Estimates, from a fitted model

# ML-estimated melting point T_m [K]; ML-estimated Debye temperature [kelvins]; ML-estimated thermal conductivity [W/mK]
K2MgGe5O12: 1389, 440, 2.50
BaIn2SnS6: 1213, 230, 0.84
Rb2NdCl5: 953, 180, 0.72
Cs0.47K0.53Cl: 930, 180, 1.43
MgSi: 1164, 510, 17.6
Tl6Ir7: 1406, 190, 10.5
Ag2CdS4Sn: 1163, 200, 0.97
Ag2SiGeF10: 576, 250, 0.70
CuSnHgSe4 (space group Fd-3m): 938, 180, 0.84
Cd0.8Sr0.2F2 (space group Fm-3m): 1305, 320, 1.60
AlZnTe3Ag: 1175, 200, 1.12
Cs2S5O16: 462, 200, 1.40
CaCo5: 1469, 370, 25.9
Ba4Zn2Cd2Si5O18: 1668, 390, 1.86
Ni0.255Mn0.765O2 (space group P-3m1): 1462, 510, 8.2
Cs2MgSi5O12: 1468, 450, 1.76
ZrAl5: 1466, 540, 28.4
MnPdSi: 1324, 340, 10.3
selenium tetrafluoride: 250, 180, 1.28
Tb2ZnO4: 2090, 390, 4.02
LiCu3: 1084, 330, 191
Tl2PtSnS4: 1050, 170, 0.85
Ta0.95V0.05B1.92: 3299, 660, 67
TaSe1.4S0.6: 1523, 200, 7.2
Sn0.01Zr0.99Br3.23: 825, 150, 1.08
K3Cl11 (space group Immm): 386, 170, 0.88
ClBr: 219, 130, 1.24
K3SiF7: 899, 310, 1.20
SeO2Br2: 345, 150, 1.07
BrO: 270, 140, 2.15
Hf3N5Pr: 2578, 440, 4.84
Gd4MgCo: 1010, 190, 1.20